Estimated by a model fitted to DFT

Task: estimate the surrogate r2SCAN+rVV10 result for Fm-3m Rh(111) on P-3m1 TiTe2(0001).
Answer: work of separation 1.8 J/m²

Q: What does surrogate r2SCAN+rVV10 give for a cubic CoSi2(110)/fcc Cu(111) junction?
A: The work of separation is 3.3 J/m².

Task: estimate the surrogate r2SCAN+rVV10 result for a CsCl-type NdZn(100)/monoclinic Al2O3(100) junction (remark: this method failed a lab check: work of separation).
Answer: work of separation 0.9 J/m²

Q: What does surrogate r2SCAN+rVV10 give for a fcc Cu(100)/PbFCl-type CaHBr(001) junction (remark: this method failed a lab check: work of separation)?
A: The work of separation is 0.3 J/m².

Task: estimate the surrogate r2SCAN+rVV10 result for a cubic Fe4N(100)/pyrite-type RuSe2(100) junction (remark: this method failed a lab check: work of separation).
Answer: work of separation 2.9 J/m²

Task: estimate the surrogate r2SCAN+rVV10 result for a tetragonal TaO2(110)/orthorhombic ScGe(001) junction.
Answer: work of separation 1.7 J/m²

Q: What does surrogate r2SCAN+rVV10 give for Ni(001) in contact with TiO2(110) (brookite structure) (remark: this method failed a lab check: a work of adhesion's change between two substrates)?
A: The work of separation is 1.6 J/m².

Task: estimate the surrogate r2SCAN+rVV10 result for Pnma CoB(001) on P63/mmc K3Sb(0001) (remark: this method failed a lab check: work of separation).
Answer: work of separation 1.2 J/m²

Task: estimate the surrogate r2SCAN+rVV10 result for Pnma SrRuO3(010) on Pmc21 InGaN2(010) [wurtzite (10-10)] (remark: this method failed a lab check: work of separation).
Answer: work of separation 1.6 J/m²

Task: estimate the surrogate r2SCAN+rVV10 result for a hexagonal Tm(10-11)/δ-NbN(100) junction.
Answer: work of separation 2.9 J/m²

Q: What does surrogate r2SCAN+rVV10 give for a cubic ZrRu(110)/orthorhombic SrNbO3(100) junction?
A: The work of separation is 2.7 J/m².

Task: estimate the surrogate r2SCAN+rVV10 result for P63/mmc Tm(10-11) on Fm-3m NiSi2(111).
Answer: work of separation 3.6 J/m²

Task: estimate the surrogate r2SCAN+rVV10 result for a bcc Ta(110)/hexagonal Ru(10-11) junction.
Answer: work of separation 6.1 J/m²

Task: estimate the surrogate r2SCAN+rVV10 result for a fcc Pb(100)/tetragonal Ti3Ge(110) junction.
Answer: work of separation 1.8 J/m²

Q: What does surrogate r2SCAN+rVV10 give for a fcc Rh(110)/α2-Ti3Al(0001) junction?
A: The work of separation is 5.7 J/m².

Q: What does surrogate r2SCAN+rVV10 give for Fm-3m TiN(100) on Pbca PdSe2(001) (remark: this method failed a lab check: work of separation)?
A: The work of separation is 1.3 J/m².

Task: estimate the surrogate r2SCAN+rVV10 result for a rhombohedral RbTbS2(0001)/orthorhombic BaAu2P4(001) junction.
Answer: work of separation 0.3 J/m²